Approximate values from a learned model for real and hypothetical materials (not first-principles results).

formula & space group & case & method & surface energy [J/m²] \\
\hline
hexagonal ScHf3Zr2 & P-62m, no. 189 & (10-13) slab & ML-DFT (r2SCAN) & 1.93 \\
MgNiIr & Imma & (211) surface & ML-DFT (r2SCAN) & 1.92 \\
tetragonal K3Cu2Br6 & I4/mmm, no. 139 & (103) slab & ML-DFT (r2SCAN) & 0.16 \\
orthorhombic Sb & Cmcm, no. 63 & (010) slab & ML-DFT (r2SCAN) & 0.13 \\
tetragonal BaCaSn & P4/nmm, no. 129 & (203) slab & ML-DFT (r2SCAN) & 0.56 \\
tetragonal Pt6CoAl & P4/mmm, no. 123 & (111) slab & ML-DFT (r2SCAN) & 1.98 \\
Pb3CdRu4Se14 & P31m & (2-1-13) surface & ML-DFT (r2SCAN) & 0.48 \\
tetragonal Ti2Ni2In & P42/mnm, no. 136 & (110) slab & ML-DFT (r2SCAN) & 1.96 \\
hexagonal NbAuZn4 & P6/mmm, no. 191 & (10-12) slab & ML-DFT (r2SCAN) & 1.37 \\
orthorhombic LaYbSiP & Cmcm, no. 63 & (011) slab & ML-DFT (r2SCAN) & 0.96 \\
Th3Hg5 & Cmcm & (112) surface & ML-r²SCAN+rVV10 & 1.26 \\
cubic Sc6In2N & Fm-3m, no. 225 & (110) slab & ML-DFT (r2SCAN) & 1.47 \\
cubic TiFe3C & Pm-3m, no. 221 & (110) slab & ML-DFT (r2SCAN) & 2.43 \\
triclinic Be4Si3CN8 & P1, no. 1 & (110) slab & ML-DFT (r2SCAN) & 2.21 \\
triclinic C3H3N7O3 & P-1, no. 2 & (11-1) slab & ML-r²SCAN+rVV10 & 0.18 \\
Ta6O & C2/m & (131) surface & ML-DFT-PBEsol & 2.48 \\
monoclinic AcCrO4Br & C2/m, no. 12 & (20-3) slab & ML-DFT (r2SCAN) & 0.36 \\
trigonal AlGa5(OH)6F12 & P-3, no. 147 & (2-1-11) slab & ML-DFT (r2SCAN) & 0.70 \\
Cu5Ge3O12 & Pmmm & (121) surface & ML-DFT (r2SCAN) & 0.70 \\
monoclinic EuScF6 & C2/m, no. 12 & (11-1) slab & ML-r²SCAN+U & 0.44 \\
trigonal Sm5TaC3 & P-3m1, no. 164 & (01-11) slab & ML-DFT (r2SCAN) & 1.00 \\
monoclinic BaC6P2H18Cl4 & P21/c, no. 14 & (121) slab & ML-r²SCAN+rVV10 & 0.20 \\
trigonal Zn2TlAlO4 & P-3m1, no. 164 & (11-20) slab & ML-DFT (r2SCAN) & 0.65 \\
tetragonal Y2AlThN4H & I4/mcm, no. 140 & (100) slab & ML-DFT (r2SCAN) & 1.65 \\